- a-HfO2 with a crystalline V3TaN4 overlayer: ML-r2SCAN meta-GGA (remark: a learned potential made the glass; this method failed a lab check) effective work function 3.81 eV
- BaO8S2V (R-3), Ba vacancy hopping, ion charge: 3, path: the easiest: ML-r²SCAN+U on a learned potential's paths migration barrier 2.63 eV
- Pmc21 InGaN2(100) [wurtzite (11-20)]/R3m barium titanate (11-20) interface: ML-r²SCAN+rVV10 (remark: this method failed a lab check) work of separation 1.34 J/m²
- melt-quenched amorphous SiMgON (28 at.% Si, 9.3 at.% Mg, 57 at.% O and 5.6 at.% N): ML-r2SCAN meta-GGA (remark: a learned potential made the glass) static dielectric constant 5.72
- Fm-3m strontium fluoride (111)/Pa-3 SrN2O6(111): ML-r²SCAN+rVV10 with HSE06 band edges valence offset (film less substrate) -0.16 eV
- Al2B8C8Pb21Ta3Ti5 (I4/mmm): ML-r2SCAN meta-GGA estimated band gap 0.00 eV
- copper, dilute-limit Ta incorporation: ML-r2SCAN meta-GGA heat of solution from its element 1.39 eV
- Pnma Sr3GeO(100) on I41/amd NbBO4(110), fit 2: ML-r²SCAN+rVV10 with HSE06 band edges valence offset (film less substrate) 4.04 eV
- HfNi2Ga on top of 6H-SiC(0001): ML-r²SCAN with HSE06 band edges (remark: this method failed a lab check) electron barrier 0.80 eV
- amorphous Ti61Sb39 oxynitride with 32% N: an ML model of a learned potential density 4.89 g/cm³
- Sr7MoP8N14 (C2/m): ML-r2SCAN meta-GGA bulk modulus 90 GPa
- Fm-3m KCl(100) on F-43m InAs(110): ML-r²SCAN+rVV10 with HSE06 band edges valence offset (film less substrate) -3.14 eV
- K2O9Zr4 (P-421m): ML-r²SCAN+rVV10 estimated band gap 4.06 eV
- P63/mmc copper(II) sulfide (0001)/P63/mmc tungsten disulfide (0001) interface, lattice match 2: ML-r²SCAN+rVV10 (remark: this method failed a lab check) work of separation 0.60 J/m²
- Br4KNbS (C2): ML-r²SCAN+rVV10 shear modulus 7.4 GPa
- a-HfO2 with a Lu3Ca overlayer: ML-r2SCAN meta-GGA (remark: a learned potential made the glass; this method failed a lab check) effective work function 3.25 eV